# Approximate values from a learned model for real and hypothetical materials

With ML-r2SCAN meta-GGA, we obtain for LuAgCd₄S₆ (#70) (temperature: 300) a mean lattice thermal conductivity with one isotope of each element at 300 K by the Boltzmann equation in r2SCAN of 0.97 W/(m K).